a hexagonal Ti<sub>2</sub>InN(0001)/cubic ZnO(100) stack was studied in ML-r2SCAN+rVV10 with HSE06 band edges (remark: this method failed a lab check), where its n-type barrier height equals -0.3 eV. Within ML-HSE06, B(HSO<sub>3</sub>)(SO<sub>3</sub>) (Cc, no. 9) is found to have an electronic contribution to the dielectric constant of 2.4. Within ML-r2SCAN+rVV10 with HSE06 band edges, P63/mmc Ru(0001) on R-3 La4Ti3O12(0001) (remark: this method failed a lab check) is found to have an n-type barrier height of 0.7 eV. Within ML-r2SCAN, Sr<sub>8</sub>Sc<sub>5</sub>H<sub>3</sub>O<sub>14</sub> (C2/m, no. 12) is found to have a shear modulus G of 62 GPa. Within ML-r2SCAN, Pr<sub>2</sub>WSe<sub>6</sub> (P6<sub>3</sub>22, no. 182) (300 K) is found to have an isotope-pure lattice thermal conductivity (LTC) of 1.1 W m⁻¹ K⁻¹. Within ML-r2SCAN+rVV10 with HSE06 band edges, a face-centered cubic Al(100)/orthorhombic AlInN<sub>2</sub>(010) [wurtzite (10-10)] stack (remark: this method failed a lab check) is found to have an n-type barrier height of 0.4 eV. Within ML-DD-RSH-CAM, a substitutional nitrogen impurity at the selenium site in RuPSe (P2<sub>1</sub>/c, no. 14) (remark: further charges may be stable) is found to have a transition level ε(-/0) measured from the VBM of 0.4 eV. The (221) surface of Pt5Al3 (Cmmm) was studied in ML-RPBE, where its CO adsorption energy (RPBE) equals -1.2 eV.